# Machine-learning estimates for known or invented materials

Task: estimate the ML-r²SCAN+rVV10 with HSE06 band edges result for the M-NdNbO₄(010)/rhombohedral Ga₂O₃(0001) heterojunction (remark: 4f levels left out).
Answer: valence band offset of NdNbO₄ with respect to Ga₂O₃ -0.5 eV

Task: estimate the ML-r²SCAN+rVV10 with HSE06 band edges result for Pnnm RuAs2(010) on P21/m Bi2In4S9(001), fit 2.
Answer: valence band offset of RuAs₂ with respect to Bi₂In₄S₉ 0.7 eV

Q: What does ML-r²SCAN+rVV10 with HSE06 band edges give for Pn-3m SiC2N4(100) on F-43m AlAs(100), fit 2?
A: The valence band offset of SiC₂N₄ with respect to AlAs is -1.7 eV.

Q: What does ML-r²SCAN+rVV10 with HSE06 band edges give for the cubic Cu₃NbS₄(110)/orthorhombic Al₂TiO₅(010) heterojunction?
A: The valence band offset of Cu₃NbS₄ with respect to Al₂TiO₅ is 3.1 eV.

Task: estimate the ML-r²SCAN+rVV10 with HSE06 band edges result for the cubic Xe(100)/t-ZrO₂(100) heterojunction.
Answer: valence band offset of Xe with respect to ZrO₂ -1.3 eV

Q: What does ML-r²SCAN+rVV10 with HSE06 band edges give for the orthorhombic Ge₂ON₂(010)/trigonal SiO₂(101̄0) heterojunction?
A: The valence band offset of Ge₂ON₂ with respect to SiO₂ is 1.2 eV.

Q: What does ML-r²SCAN+rVV10 with HSE06 band edges give for the HfO₂(010) [Pbca]/cubic Mg₂Ge(111) heterojunction?
A: The valence band offset of HfO₂ with respect to Mg₂Ge is -4.9 eV.

Q: What does ML-r²SCAN+rVV10 with HSE06 band edges give for Fm-3m Cs2PtCl6(110) on Fd-3m Ge(110)?
A: The valence band offset of Cs₂PtCl₆ with respect to Ge is -2.3 eV.

Q: What does ML-r²SCAN+rVV10 with HSE06 band edges give for I41/amd BaCu2O2(001) on F-43m AlP(100)?
A: The valence band offset of BaCu₂O₂ with respect to AlP is -0.4 eV.

Q: What does ML-r²SCAN+rVV10 with HSE06 band edges give for the cubic Cs₂GeF₆(111)/cubic Ge(111) heterojunction?
A: The valence band offset of Cs₂GeF₆ with respect to Ge is -5.3 eV.

Q: What does ML-r²SCAN+rVV10 with HSE06 band edges give for the orthorhombic CaZrO₃(100)/α-GaF₃(101̄4) heterojunction?
A: The valence band offset of CaZrO₃ with respect to GaF₃ is 3.1 eV.

Task: estimate the ML-r²SCAN+rVV10 with HSE06 band edges result for the cubic BaF₂(110)/chalcopyrite MgGeAs₂(100) heterojunction.
Answer: valence band offset of BaF₂ with respect to MgGeAs₂ -5.4 eV

Task: estimate the ML-r²SCAN+rVV10 with HSE06 band edges result for Fd-3m La2Zr2O7(110) on P63/mmc CuAlO2(10-10).
Answer: valence band offset of La₂Zr₂O₇ with respect to CuAlO₂ -1.4 eV

Task: estimate the ML-r²SCAN+rVV10 with HSE06 band edges result for the orthorhombic BaI₂(001)/monoclinic Ga₂Se₃(010) heterojunction, lattice match 2.
Answer: valence band offset of BaI₂ with respect to Ga₂Se₃ -0.9 eV

Q: What does ML-r²SCAN+rVV10 with HSE06 band edges give for R3m BaTiO3(11-20) on Pnma LaYO3(001)?
A: The valence band offset of BaTiO₃ with respect to LaYO₃ is -0.5 eV.

Task: estimate the ML-r²SCAN+rVV10 with HSE06 band edges result for the orthorhombic Pb₃O₄(110)/cubic Si(110) heterojunction, lattice match 2.
Answer: valence band offset of Pb₃O₄ with respect to Si -0.8 eV

Task: estimate the ML-r²SCAN+rVV10 with HSE06 band edges result for the tetragonal SnO₂(110)/hexagonal MoSe₂(0001) heterojunction.
Answer: valence band offset of SnO₂ with respect to MoSe₂ -3.1 eV

Q: What does ML-r²SCAN+rVV10 with HSE06 band edges give for the cubic BaZrO₃(100)/tetragonal Ba₂ZrO₄(001) heterojunction?
A: The valence band offset of BaZrO₃ with respect to Ba₂ZrO₄ is 0.0 eV.

Q: What does ML-r²SCAN+rVV10 with HSE06 band edges give for the orthorhombic LiB₃O₅(210)/tetragonal PdS(001) heterojunction?
A: The valence band offset of LiB₃O₅ with respect to PdS is -3.4 eV.

Q: What does ML-r²SCAN+rVV10 with HSE06 band edges give for Pnma Ca2Si(001) on C2/c Bi2Se3O10(100)?
A: The valence band offset of Ca₂Si with respect to Bi₂Se₃O₁₀ is 3.6 eV.

Q: What does ML-r²SCAN+rVV10 with HSE06 band edges give for the tetragonal Ba₂HfS₄(001)/cubic GaAs(111)A heterojunction, lattice match 2?
A: The valence band offset of Ba₂HfS₄ with respect to GaAs is -1.9 eV.

Q: What does ML-r²SCAN+rVV10 with HSE06 band edges give for the tetragonal Sr₃Ti₂O₇(001)/cubic Tl₂PtCl₆(110) heterojunction?
A: The valence band offset of Sr₃Ti₂O₇ with respect to Tl₂PtCl₆ is 1.5 eV.

Task: estimate the ML-r²SCAN+rVV10 with HSE06 band edges result for the wurtzite-derived Mg₂PN₃(100)/trigonal TiS₂(0001) heterojunction.
Answer: valence band offset of Mg₂PN₃ with respect to TiS₂ -0.2 eV

Q: What does ML-r²SCAN+rVV10 with HSE06 band edges give for the hexagonal WSe₂(0001)/cubic BP(110) heterojunction?
A: The valence band offset of WSe₂ with respect to BP is 0.7 eV.

Task: estimate the ML-r²SCAN+rVV10 with HSE06 band edges result for the orthorhombic AlGaN₂(110) [wurtzite (10-10)]/cubic InP(100) heterojunction.
Answer: valence band offset of AlGaN₂ with respect to InP -1.5 eV

Task: estimate the ML-r²SCAN+rVV10 with HSE06 band edges result for the orthorhombic BaPdS₂(110)/tetragonal NbO₂(100) heterojunction.
Answer: valence band offset of BaPdS₂ with respect to NbO₂ 0.0 eV

Task: estimate the ML-r²SCAN+rVV10 with HSE06 band edges result for Pna21 ZnGeN2(010) on Pm-3m SrTiO3(100).
Answer: valence band offset of ZnGeN₂ with respect to SrTiO₃ 0.8 eV

Task: estimate the ML-r²SCAN+rVV10 with HSE06 band edges result for the tetragonal AgInS₂(110)/cubic CsCl(110) heterojunction.
Answer: valence band offset of AgInS₂ with respect to CsCl 2.2 eV

Task: estimate the ML-r²SCAN+rVV10 with HSE06 band edges result for the t-HfO₂(001)/tetragonal InGaP₂(100) [zincblende (110)] heterojunction.
Answer: valence band offset of HfO₂ with respect to InGaP₂ -3.6 eV

Q: What does ML-r²SCAN+rVV10 with HSE06 band edges give for the cubic CdTe(110)/cubic NaCl(100) heterojunction, lattice match 2?
A: The valence band offset of CdTe with respect to NaCl is 2.5 eV.

Q: What does ML-r²SCAN+rVV10 with HSE06 band edges give for Pm-3m SrTiO3(110) on Fm-3m ZrO2(111)?
A: The valence band offset of SrTiO₃ with respect to ZrO₂ is -0.1 eV.

Q: What does ML-r²SCAN+rVV10 with HSE06 band edges give for Im-3 IrP3(100) on P42/mnm Bi2MgO6(101)?
A: The valence band offset of IrP₃ with respect to Bi₂MgO₆ is 2.2 eV.